ZrC4O4 (Ibam) was studied in ML-r2SCAN+rVV10, where its energy separation ΔE to the next valence band equals 0.040 eV.
rhombohedral SnNi2Co2Mg2P4O18 (R3) was studied in ML-r2SCAN+U shifted to the HSE06 gap, where its birefringence (λ = 589 nm) equals 0.0176.
tetragonal CuTiSb (P4/nmm) was studied in ML-r2SCAN meta-GGA, where its formation energy per atom including spin-orbit coupling equals -0.26 eV/atom.
Within ML-r2SCAN meta-GGA, monoclinic In9Mn3Y2Pt4 (C2/m) is found to have a DOS at the Fermi level of 0.387 per eV per atom.
orthorhombic Cu4YSr2P4 (Immm) was studied in ML-r2SCAN meta-GGA, where its shear wave velocity equals 3.23 km/s.
Within ML-r2SCAN+rVV10, rhombohedral ordered CdTe0.25Se0.75 (R3m) (at 300 kelvin) is found to have a percentage contribution of four-phonon processes to the scattering of heat-carrying phonons of 34.3.
Within ML-HSE06 hybrid DFT, CaAg2SnS4 (P3121) is found to have a magnetization M of 0.000 Bohr magnetons per atom.
Within ML-r2SCAN meta-GGA, trigonal Mg8La3Ca (P3m1) is found to have an absorptive part of the interband relative permittivity at 5 eV of 3.79.